Estimates for ideal, clean interfaces

Crystal & Theory & Remark & Result \\
\hline
tetragonal TiAl (101) on cubic Fe (110) & ML-predicted r2SCAN+rVV10 & - & separation work 4.55 J m⁻² \\
P63/mmc VP(10-10) on Fm-3m SrSe(100) & ML-predicted r2SCAN+rVV10 & this method failed a lab check: work of separation & separation work 0.42 J m⁻² \\
rock-salt TbAs (100) on tetragonal BaTe$_3$ (001) & ML-predicted r2SCAN+rVV10 & this method failed a lab check: work of separation & separation work 0.55 J m⁻² \\
P63/mmc Mg(0001) on P4/nmm NaMgAs(101) & ML-predicted r2SCAN+rVV10 & this method failed a lab check: work of separation & separation work 0.54 J m⁻² \\
orthorhombic W$_2$C (010) on cubic NbC (100) & ML-predicted r2SCAN+rVV10 & - & separation work 3.4 J m⁻² \\
I4/mcm Ta5Ge3(110) on R-3c TeO3(01-12) & ML-predicted r2SCAN+rVV10 & this method failed a lab check: work of separation & separation work 5.06 J m⁻² \\
hexagonal NiSb (10$\bar{1}$1) on tetragonal MgSiAs$_2$ (101) & ML-predicted r2SCAN+rVV10 & this method failed a lab check: work of separation & separation work 1.6 J m⁻² \\
Cu3Au(111) on Sn-ended CaSnO3(010) (orthorhombic perovskite structure) & ML-predicted r2SCAN+rVV10 & this method failed a lab check: a work of adhesion's change between two substrates & ideal work of separation (W$_{sep}$) 1.44 J m⁻² \\
orthorhombic Hf$_3$AlN (001) on α-Pt$_2$Si (112) & ML-predicted r2SCAN+rVV10 & - & separation work 3.66 J m⁻² \\
rhombohedral Ni$_3$S$_2$ (10$\bar{1}$1) on orthorhombic PtSi (011) & ML-predicted r2SCAN+rVV10 & - & separation work 1.55 J m⁻² \\
trigonal Sb$_2$Te (0001) on hexagonal Tm (0001) & ML-predicted r2SCAN+rVV10 & - & separation work 2.35 J m⁻² \\
cubic YPt$_3$ (100) on hexagonal WC (11$\bar{2}$0) & ML-predicted r2SCAN+rVV10 & - & separation work 4.44 J m⁻² \\
trigonal CaO$_2$H$_2$ (0001) on orthorhombic ScAlN$_2$ (010) [wurtzite (10-10)] & ML-predicted r2SCAN+rVV10 & - & separation work 1.72 J m⁻² \\
MoSi2-type TaNi$_2$ (110) on TaN (10$\bar{1}$0) (P$\bar{6}$2m) & ML-predicted r2SCAN+rVV10 & - & separation work 4.1 J m⁻² \\
tetragonal V$_5$Si$_3$ (110) on tetragonal AuI (001) & ML-predicted r2SCAN+rVV10 & this method failed a lab check: work of separation & separation work 1.66 J m⁻² \\
CaTiO$_3$ (100) (orthorhombic perovskite type) with a Cu$_3$Au (111) overlayer & ML-predicted r2SCAN+rVV10 & this method failed a lab check: a work of adhesion's change between two substrates & ideal work of separation (W$_{sep}$) 0.83 J m⁻² \\
Pm-3m MgPd(110) on Pnma NdGaO3(100) & ML-predicted r2SCAN+rVV10 & this method failed a lab check: work of separation & separation work 1.77 J m⁻² \\
cubic KZnF$_3$ (110) on cubic GaAs (110) & ML-predicted r2SCAN+rVV10 & - & separation work 0.83 J m⁻² \\
Pnma ZrGe(110) on I-42d CuInS2(110) & ML-predicted r2SCAN+rVV10 & this method failed a lab check: work of separation & separation work 1.55 J m⁻² \\
AlB2-type ThNi$_2$ (10$\bar{1}$0) on cubic IrP$_3$ (110) & ML-predicted r2SCAN+rVV10 & this method failed a lab check: work of separation & separation work 4.14 J m⁻² \\
cubic ScPt$_3$ (100) on orthorhombic KCuO$_2$ (010) & ML-predicted r2SCAN+rVV10 & this method failed a lab check: work of separation & separation work 0.49 J m⁻² \\
P6/mmm FeSn(0001) on Fd-3m LaMg2(111) & ML-predicted r2SCAN+rVV10 & - & separation work 2.44 J m⁻² \\
rhombohedral Ni$_3$S$_2$ (10$\bar{1}$1) on tetragonal FePt (101) & ML-predicted r2SCAN+rVV10 & - & separation work 2.11 J m⁻² \\
R-3 Y6WO12(11-20) on P21/c NdSe2(100) & ML-predicted r2SCAN+rVV10 & - & separation work 0.93 J m⁻² \\
hexagonal Ho (10$\bar{1}$1) on hexagonal Ti$_5$Si$_3$ (0001) & ML-predicted r2SCAN+rVV10 & - & separation work 2.95 J m⁻² \\
fcc Co (110) on monoclinic TaS$_3$ (10$\bar{2}$) & ML-predicted r2SCAN+rVV10 & - & separation work 2.09 J m⁻² \\
cubic ZrB$_{12}$ (111) on cubic TiIr$_3$ (111) & ML-predicted r2SCAN+rVV10 & - & separation work 5.88 J m⁻² \\
P63/mmc Ti3Al(0001) on P-3m1 TiTe2(0001) & ML-predicted r2SCAN+rVV10 & - & separation work 1.72 J m⁻² \\
P63/mmc Os(10-10) on Pm-3m TiRe(110) & ML-predicted r2SCAN+rVV10 & - & separation work 6.28 J m⁻² \\
tetragonal K2PtCl4(100) covered by hexagonal Hf5Si3(0001) & ML-predicted r2SCAN+rVV10 & this method failed a lab check: work of separation & separation work 0.91 J m⁻² \\
tetragonal Ti$_2$N (111) on hexagonal SrAg$_5$ (10$\bar{1}$0) & ML-predicted r2SCAN+rVV10 & - & separation work 2.3 J m⁻² \\
C49 ZrSi$_2$ (021) on hexagonal NbN (10$\bar{1}$2) & ML-predicted r2SCAN+rVV10 & - & separation work 3.25 J m⁻² \\